# Predictions of a model fitted to DFT for real and hypothetical materials

| Formula | Space group | System | Theory | Result |
|---|---|---|---|---|
| La9NpSi8MoO34 (010) surface | Cmc21 | - | ML-r²SCAN | surface energy σ 1.00 J m-2 |
| Ba7Al(BO3)6 | R-3 | neutral vacancy on the O sublattice (V_{O}), in the oxygen-rich limit | ML-r²SCAN | E_f 0.06 eV |